Q: What does ML-r²SCAN and r²SCAN+rVV10 give for monoclinic GeOS (P2<sub>1</sub>/c)?
A: The highest polar longitudinal frequency is 884 cm-1.

Q: What does ML-DFT (r2SCAN) give for orthorhombic Na<sub>2</sub>Sc<sub>2</sub>NiPdF<sub>12</sub> (Pna2<sub>1</sub>)?
A: The highest polar longitudinal frequency is 616 cm-1.

Task: estimate the ML-r²SCAN and HSE06 result for tetragonal BaTm<sub>2</sub>PtO<sub>5</sub> (P4/mbm).
Answer: highest polar longitudinal frequency 735 cm-1

Task: estimate the ML-r²SCAN+rVV10 and r²SCAN result for RaCe3AlVS9 (Cmc21).
Answer: highest polar longitudinal frequency 507 cm-1

Task: estimate the ML-DFT (r2SCAN) result for monoclinic K<sub>2</sub>Ca<sub>2</sub>Si<sub>3</sub>O<sub>9</sub> (Pc).
Answer: highest polar longitudinal frequency 1096 cm-1

Task: estimate the ML-r²SCAN and HSE06 result for rhombohedral La<sub>6</sub>CuO<sub>12</sub> (R-3).
Answer: highest polar longitudinal frequency 598 cm-1

Task: estimate the ML-DFT (r2SCAN) result for monoclinic Sn<sub>2</sub>Nb<sub>2</sub>O<sub>7</sub> (P2/c).
Answer: highest polar longitudinal frequency 909 cm-1

Q: What does ML-DFT (r2SCAN) give for K2MnH6 (Fm-3m)?
A: The highest polar longitudinal frequency is 1728 cm-1.